Estimates, from a fitted model

For each compound: ML-estimated melting point [K]; ML-estimated enthalpy of formation [eV/atom]; ML-estimated tensile modulus [GPa]
Ni4HfAs2 1583 -0.56 173
MgGeAs2 1056 -0.34 71
Cs3GdCl6 1044 -2.4 19.8
PrSi3 1450 -0.50 124
RbSeFMg 1241 -2.3 58
CdK2O12Si5 1395 -2.9 82
GaTi5Sn3 1781 -0.52 174
ZrBr3.0362Cl0.1938 794 -1.6 22.8
Ru19Ti 2323 -0.05 434
Co2Zr3Hf9GeO28 2172 -3.4 226
AuFeO3 1213 -0.9 145
TlHO 536 -0.77 20.1
BrCl5 189 -0.14 10.6
Pt3Bi2SSe 1016 -0.34 40.6
CsTeCN 544 -0.27 13.2
Er26Ga9Ru8 (P4/mbm) 1307 -0.58 92
Gd2Al17 1287 -0.23 114
Rb2AsP3 868 -0.47 20.8
BPt22 1776 0.03 158
BiMoP2S6 1005 -0.46 43.8
WSn6 822 0.01 84
Ir8In9Ho26 1469 -0.72 94
CsAsO3 887 -1.8 28.2
Au2CdAl3F17 773 -2.6 61
Ca3CrO6 1618 -2.8 87
InTa3 2138 -0.03 151
Ho26V8In9 (P4/mbm) 1382 -0.31 92
In9Co8Tb26 1166 -0.42 78
Cs0.5K0.5Cl 924 -2.3 21.8
ZrRbPSe 1628 -1.4 75
I2O7 465 -0.14 58
HgPb (#166) 488 -0.05 18.7